Machine-learning estimates, not calculations

With estimated HSE, we obtain for a nearest-neighbor N_{C}–Bi_{Si} pair in 4H-SiC [No. 186] (remark: shallow levels aren't counted) a transition level below conduction band (+2/0) of 1.64 eV.